Machine-learning estimates for known or invented materials (not first-principles results)

With ML-r2SCAN+rVV10 with HSE06 band edges, we obtain for a film of hexagonal Ti(10-10) on cubic TlBr(110), coincidence cell 2 (remark: this method failed a lab check) an n-type barrier height of 0.00 eV. Calculations on a CaTiO<sub>3</sub>/YAlO<sub>3</sub> heterostructure on a (001) BiScO<sub>3</sub> substrate with an ML model of a dielectric-dependent hybrid+SOC (remark: this method failed a lab check) yield a hole barrier from the first layer into the second layer of 0.36 eV. With ML-r2SCAN with HSE06's shift, we obtain for amorphous Si<sub>0.82</sub>Y<sub>0.11</sub>Pb<sub>0.07</sub>O<sub>1.434</sub>N<sub>0.294</sub> (remark: a learned potential made the glass; this method failed a lab check) a predicted Tauc-plot optical bandgap of 5.02 eV. Calculations on the (10-10) surface of ScHf3Ti2 (P-62m) with ML-GGA-PBEsol yield a surface energy of 1.93 J m-2. Calculations on YIr/In<sub>2</sub>AsP(001) with ML-r²SCAN yield an interfacial energy per unit area (γ<sub>int</sub>) of -0.48 J m-2. Calculations on Au<sub>3</sub>Cu/Ge(110) with ML-r²SCAN yield an interfacial energy per unit area (γ<sub>int</sub>) of 0.59 J m-2. Calculations on a film of tetragonal ZrH<sub>2</sub>(101) on hexagonal perovskite Ba<sub>5</sub>Ta<sub>4</sub>O<sub>15</sub>(0001) with ML-r2SCAN+rVV10 with HSE06 band edges (remark: this method failed a lab check) yield an n-type barrier height of 0.39 eV. Calculations on orthorhombic Pa<sub>2</sub>Ce<sub>4</sub>Cs<sub>4</sub>P<sub>4</sub>S<sub>21</sub> (P2<sub>1</sub>2<sub>1</sub>2<sub>1</sub>) with ML-r2SCAN+rVV10 yield a CBM effective mass of 31 m_e. Calculations on the neutral silicon vacancy in β-quartz silicon(IV) oxide (Si-rich) with ML-r²SCAN yield a defect formation enthalpy ΔH<sub>f</sub> of 15.37 eV. With ML-r2SCAN+rVV10, we obtain for triclinic CaLa<sub>3</sub>O<sub>3</sub>(OH)<sub>5</sub>·H<sub>2</sub>O (0 0 1) (P-1) (from the bulk band edges) an ionisation energy of 5.01 eV. With ML-r²SCAN, we obtain for orthorhombic Pd<sub>5</sub>InHf<sub>7</sub> (Cmmm) a predicted energy band gap of 0.00 eV. Calculations on amorphous Ta78Mg19S3 oxide with ML-r²SCAN (remark: a learned potential made the glass) yield a static dielectric constant of 17.0. With ML-r2SCAN+rVV10 with HSE06 band edges, we obtain for Fm-3m Co2MnSi(110) on P63/mmc YCuO2(11-20), fit 3 (remark: this method failed a lab check) an n-type barrier height of 2.14 eV. Calculations on As on Te's site in As2Te3 (P21/c) with ML-HSE (remark: further charges may be stable) yield a (0/1-) thermodynamic transition level above the valence band edge of 0.28 eV. With ML-r2SCAN+rVV10, we obtain for Li5Ti7Os6 (P4/mmm) a predicted energy band gap of 0.00 eV. With ML-r2SCAN+rVV10 with HSE06 band edges, we obtain for a film of hexagonal Hf(0001) on hexagonal InP(0001) (remark: this method failed a lab check) an n-type barrier height of 0.31 eV. With ML-r²SCAN, we obtain for Zr<sub>3</sub>Y/a-Al<sub>2</sub>O<sub>3</sub> (remark: a learned potential made the glass) an ideal work of separation with unrelaxed surfaces of 3.60 J m-2. Calculations on orthorhombic AlInCaO<sub>4</sub> (1 3 0) (Cmcm) (from the bulk band edges) with ML-HSE yield an ionisation energy of 6.41 eV. With ML-HSE06+SOC, we obtain for a GaAs/In<sub>0.5</sub>Al<sub>0.125</sub>Ga<sub>0.375</sub>As<sub>0.8125</sub>P<sub>0.1875</sub> heterostructure on a (001) InP substrate (remark: this method failed a lab check) an electron barrier from the first layer into the second layer of -0.02 eV. Calculations on a K(110) coating on rutile-type SnO<sub>2</sub>(110) with ML-r2SCAN+rVV10 with HSE06 band edges yield an n-type barrier height of -0.73 eV. With ML-r²SCAN, we obtain for amorphous SiO2/HfO2 with an oxide layer of 50% Li and 50% Sr (remark: a learned potential made the glass; this method failed a lab check; the HfO2 is largely crystalline) a gate threshold voltage shift of -1.048 V. With ML-RPBE, we obtain for monoclinic InSi<sub>2</sub>Bi<sub>3</sub>CO<sub>12</sub> (1 1 -2) (C2/c) a RPBE adsorption energy of H of -0.14 eV. Calculations on a native oxygen interstitial in orthorhombic yttrium dioxycarbonate (Ama2) (in the growth that favours it most) with ML-r2SCAN with HSE06 band edges (remark: further charges may be stable) yield a formation energy with the Fermi level at midgap of 0.96 eV. With ML-HSE, we obtain for Ag3AsO4 (P-43n) an ε<sub>inf</sub> of 4.06.